A fitted model's guesses (not calculations)

Crystal & Space group & Method & Intrinsic resistivity at 300 K [μΩ-cm] \\
\hline
CaCuIn$_{2}$ & Cmcm, No. 63 & ML-DFT-PBEsol & 13.8 \\
KNi2 & Pmn21 & ML-DFT-r2SCAN & 28.7 \\
TaNb$_{2}$Sn & Ama2, No. 40 & ML-DFT-r2SCAN & 174 \\
Nb$_{9}$Co$_{7}$ & Pm$\bar{3}$m, No. 221 & ML-DFT-PBEsol & 62 \\
Ba$_{3}$NSe & C2/c, No. 15 & ML-PBEsol + spin-orbit coupling & 130 \\
Sc$_{6}$Rh$_{7}$In$_{16}$ & Fm$\bar{3}$m, No. 225 & ML-DFT-r2SCAN & 102 \\
Ho$_{6}$Pd$_{3}$Sn$_{7}$ & P$\bar{6}$, No. 174 & ML-DFT-r2SCAN & 49 \\
Ba$_{9}$Nb$_{2}$VB$_{8}$ & P$\bar{4}$m2, No. 115 & ML-DFT-r2SCAN & 67 \\
La$_{9}$ZnGa$_{7}$Sn$_{8}$ & Cmcm, No. 63 & ML-PBEsol + spin-orbit coupling & 96 \\
Nb$_{3}$Sb & P$\bar{4}$3m, No. 215 & ML-DFT-r2SCAN & 88 \\
Co4IrGa5 & P4/mmm & ML-DFT-r2SCAN & 9.4 \\
Pa$_{2}$ZrN$_{3}$ & P$\bar{3}$m1, No. 164 & ML-DFT-r2SCAN & 23.1 \\
SrPd$_{2}$In$_{2}$ & P4/nmm, No. 129 & ML-DFT-PBEsol & 27.8 \\
RhAuBi$_{2}$ & P$\bar{3}$m1, No. 164 & ML-DFT-PBEsol & 20.3 \\
CaAu$_{3}$Ge & P4/nmm, No. 129 & ML-DFT-r2SCAN & 45.6 \\
PuIn$_{2}$Bi & P4/mmm, No. 123 & ML-DFT-r2SCAN & 43.9 \\
Ba21Ga12Rh2 & C2/c & ML-DFT-r2SCAN & 289 \\
DyPdIr & Pnma & ML-DFT-r2SCAN & 41.7 \\
BaAu2AsSe4 & I222 & ML-DFT-r2SCAN & 109 \\
Li$_{2}$CoAs & F$\bar{4}$3m, No. 216 & ML-DFT-r2SCAN & 41.1 \\
Al5CO5 & C2/m & ML-DFT-r2SCAN & 21.4 \\
Y$_{3}$Mg$_{33}$NiRh$_{2}$ & F$\bar{4}$3m, No. 216 & ML-PBEsol + spin-orbit coupling & 46.4 \\
NbGaSi & Cmcm & ML-DFT-PBEsol & 19.3 \\
Y$_{2}$Zn$_{7}$Ga & P$\bar{4}$m2, No. 115 & ML-DFT-r2SCAN & 14.8 \\
CaAlF$_{6}$ & Fm$\bar{3}$m, No. 225 & ML-DFT-r2SCAN & 70 \\
Ca$_{4}$Ir$_{8}$As$_{7}$ & P2$_{1}$/m, No. 11 & ML-DFT-r2SCAN & 146 \\
Hf$_{2}$TiC$_{3}$ & P$\bar{3}$m1, No. 164 & ML-DFT-r2SCAN & 14.1 \\
Mg8N7 & Fm-3m & ML-DFT-PBEsol & 83 \\
RuGe & Pm$\bar{3}$m, No. 221 & ML-DFT-PBEsol & 7.0 \\
Ca3Cu6SnAs7 & P-1 & ML-DFT-r2SCAN & 56 \\
CuSi$_{4}$ & I4/m, No. 87 & ML-DFT-PBEsol & 12.5 \\
GaPt$_{8}$ & I4/mmm, No. 139 & ML-PBEsol + spin-orbit coupling & 17.5 \\